{"formula": "NiO12P3V2", "sg": "P-1", "xc": "ML-r2SCAN and HSE06", "total infrared intensity [km/mol]": 23349}